Q: What does ML-r2SCAN with HSE06 band edges give for a Li atom occupying a Ca lattice site (Li$_\text{Ca}$) in CaSnO$_3$ [Pnma] (remark: further charges may be stable)?
A: The transition level above valence band (+1/0) is 0.72 eV.

Q: What does ML-DD-RSH-CAM give for a vacant N site (Va$_\text{N}$) in RbCa(N$_3$)$_3$·H$_2$O [P$\bar{1}$] (remark: further charges may be stable)?
A: The transition level above valence band (+1/0) is 5.13 eV.

Task: estimate the ML-DD-RSH-CAM result for a Sc atom occupying a Sn lattice site (Sc$_\text{Sn}$) in SnTe [Fm$\bar{3}$m] (remark: further charges may be stable).
Answer: transition level above valence band (+1/0) 0.30 eV

Q: What does ML-r2SCAN with HSE06 band edges give for an In atom occupying a Cd lattice site (In$_\text{Cd}$) in Cd$_3$V$_2$O$_8$ [R$\bar{3}$m] (remark: further charges may be stable)?
A: The transition level above valence band (+1/0) is 3.56 eV.

Task: estimate the ML-r2SCAN+rVV10 with HSE06 band edges result for a K atom occupying an Ag lattice site (K$_\text{Ag}$) in TlAgSe [Pnma] (remark: further charges may be stable).
Answer: transition level above valence band (+1/0) 0.16 eV

Q: What does ML-DFT-HSE06 give for a Zr atom occupying an Y lattice site (Zr$_\text{Y}$) in YN [Fm$\bar{3}$m] (remark: further charges may be stable)?
A: The transition level above valence band (+1/0) is 1.04 eV.

Q: What does ML-r2SCAN with HSE06 band edges give for a Sn atom occupying a Te lattice site (Sn$_\text{Te}$) in Cu$_2$ZnSiTe$_3$S [Cm] (remark: further charges may be stable)?
A: The transition level above valence band (+1/0) is 0.12 eV.

Task: estimate the ML-DFT-HSE06 result for a Mg atom occupying a N lattice site (Mg$_\text{N}$) in Sr$_2$NbN$_3$ [C2/c] (remark: further charges may be stable).
Answer: transition level above valence band (+1/0) 2.20 eV

Q: What does ML-DD-RSH-CAM give for a P atom occupying a Sb lattice site (P$_\text{Sb}$) in NbRuSb [F$\bar{4}$3m] (remark: further charges may be stable)?
A: The transition level above valence band (+1/0) is 0.06 eV.

Q: What does ML-DFT-HSE06 give for an In atom occupying a Mg lattice site (In$_\text{Mg}$) in SrMgSbF [P4/nmm] (remark: further charges may be stable)?
A: The transition level above valence band (+1/0) is 1.34 eV.

Q: What does ML-DFT-HSE06 give for Sb on Mg's site in Mg2SiAs2P2 [Pca21] (remark: further charges may be stable)?
A: The transition level above valence band (+1/0) is 1.33 eV.

Task: estimate the ML-DFT-HSE06 result for a W atom occupying a Pa lattice site (W$_\text{Pa}$) in Pa$_2$O$_5$ [Cm] (remark: further charges may be stable).
Answer: transition level above valence band (+1/0) 3.26 eV

Q: What does ML-r2SCAN+rVV10 with HSE06 band edges give for a F atom occupying a S lattice site (F$_\text{S}$) in NbS$_3$ [P$\bar{1}$] (remark: further charges may be stable)?
A: The transition level above valence band (+1/0) is 0.36 eV.

Task: estimate the ML-r2SCAN with HSE06 band edges result for a vacant O site (Va$_\text{O}$) in ScSbO$_2$(PtO$_3$)$_2$ [Imm2] (remark: further charges may be stable).
Answer: transition level above valence band (+1/0) 0.80 eV

Task: estimate the ML-r2SCAN with HSE06 band edges result for a vacant Ti site (Va$_\text{Ti}$) in Ti$_3$Ru$_7$O$_{20}$ [Cmmm] (remark: further charges may be stable).
Answer: transition level above valence band (+1/0) 0.54 eV

Task: estimate the ML-r2SCAN+rVV10 with HSE06 band edges result for a H interstitial defect (H$_\text{i}$) in WO(P$_2$O$_7$) [C2/m] (remark: further charges may be stable).
Answer: transition level above valence band (+1/0) 2.63 eV

Q: What does ML-r2SCAN with HSE06 band edges give for a Cl atom occupying an O lattice site (Cl$_\text{O}$) in β-BeO (remark: further charges may be stable)?
A: The transition level above valence band (+1/0) is 7.54 eV.

Q: What does ML-DFT-HSE06 give for Nd on Ba's site in BaAgScSe3 [P21/m] (remark: further charges may be stable; 4f levels left out)?
A: The transition level above valence band (+1/0) is 1.42 eV.

Task: estimate the ML-DD-RSH-CAM result for O vacancy in Nb2Te2O11 [R-3m] (remark: further charges may be stable).
Answer: transition level above valence band (+1/0) 3.36 eV

Q: What does ML-r2SCAN with HSE06 band edges give for a Sb atom occupying a Si lattice site (Sb$_\text{Si}$) in RuSi [P2$_1$3] (remark: further charges may be stable)?
A: The transition level above valence band (+1/0) is 0.67 eV.

Q: What does ML-r2SCAN with HSE06 band edges give for a S atom occupying an O lattice site (S$_\text{O}$) in Rh$_2$O$_3$ [Pbcn] (remark: further charges may be stable)?
A: The transition level above valence band (+1/0) is 0.38 eV.

Task: estimate the ML-DFT-HSE06 result for an Y atom occupying a Sr lattice site (Y$_\text{Sr}$) in SrMgAsF [P4/nmm] (remark: further charges may be stable).
Answer: transition level above valence band (+1/0) 2.19 eV

Task: estimate the ML-r2SCAN with HSE06 band edges result for the Na self-interstitial (Na$_\text{i}$) in NaLiB$_2$C$_2$ [Cm] (remark: further charges may be stable).
Answer: transition level above valence band (+1/0) 1.44 eV

Q: What does ML-r2SCAN with HSE06 band edges give for a F atom occupying an O lattice site (F$_\text{O}$) in Zn$_4$P$_6$ON$_{12}$ [I$\bar{4}$3m] (remark: further charges may be stable)?
A: The transition level above valence band (+1/0) is 3.24 eV.